Estimated by a model fitted to DFT

Formula  Symmetry  System  Method  Remark  +5/+3 ionization level above the VBM [eV]
HfO2  Pca21  nearest-neighbour configuration of P occupying one O site and one Mg atom in place of a host Hf atom  ML-estimated HSE06  shallow levels aren't counted  1.53